| formula | space group | functional | rate of change of the band gap with pressure [meV/GPa] |
|---|---|---|---|
| C₈H₈Cl₂N₄ | P-1, triclinic | ML-r²SCAN+rVV10 | -122 |
| Y₆ZnSi₂S₁₄ | P3, trigonal | ML-r2SCAN meta-GGA | -30 |